Neural-network predictions for possibly hypothetical materials (not first-principles results)

1. orthorhombic RbLuNiO₃ in No. 63: ML-r2SCAN+U conduction-band effective mass 9 mₑ
2. In0.125Al0.8125Ga0.0625As/Cd0.375Mg0.625S0.3125Se0.6875 on Zn0.3125Cd0.6875Se(001): ML-HSE06 + spin-orbit coupling (remark: this method failed a lab check) conduction band step from the first layer to the second layer -0.3 eV
3. LaScO₃/KTaO₃ heterojunction, pseudomorphic on SrTiO₃(001): an ML model of a dielectric-dependent hybrid + spin-orbit coupling (remark: this method failed a lab check) conduction band step from the first layer to the second layer -2.7 eV
4. ML SnO in contact with CoSi₂ (110): ML-r2SCAN+rVV10 work per unit area to rigidly separate the interface 1.4 J m-2
5. cubic NaBr (110)/tetragonal BiOBr (001) heterojunction: ML-r2SCAN+rVV10 with HSE06 band edges valence band step from the substrate to the film 1.0 eV
6. ScCuTe2 in P3m1, Cu on Sc's site, in the growth that favours it most: ML-r2SCAN+rVV10 with HSE06 band edges (remark: further charges may be stable) defect formation enthalpy with the Fermi energy at midgap 0.1 eV
7. cubic NaCuGe₂Cl₆ in No. 205: ML-r²SCAN bulk modulus B 11 GPa
8. monoclinic La₂InSbTc in No. 11: ML-r2SCAN+rVV10 predicted electronic band gap 0.0 eV
9. monoclinic TlLu₃Te₆ in No. 11: ML-r2SCAN+rVV10 hole mass 0.5 mₑ
10. glassy Zr₀.₆₅Bi₀.₃₅Ox: ML-r²SCAN (remark: a learned potential made the glass) εs 26
11. ML BiOI in contact with CoSi₂ (111): ML-r2SCAN+rVV10 work per unit area to rigidly separate the interface 0.3 J m-2
12. tetragonal GaVO₄ in No. 88, antisite vanadium on the Ga sublattice, in the growth that favours it most: ML-r2SCAN with HSE06 band edges (remark: further charges may be stable) defect formation enthalpy with the Fermi energy at midgap 0.0 eV
13. triclinic Cs₂SnGeS₄ in No. 2: ML-HSE high-frequency relative permittivity 4.3
14. orthorhombic TaTi₃C₄ in No. 65: ML-r²SCAN formation energy from the elements -1.0 eV per atom
15. (100)-oriented cubic RhPtZnGa surface in No. 216: ML-r²SCAN surface energy per unit area 1.7 J m-2
16. monoclinic Li₄CoFeS₄ in No. 8: ML-HSE06 with spin-orbit coupling where it matters, over all directions conduction-band effective mass 4 mₑ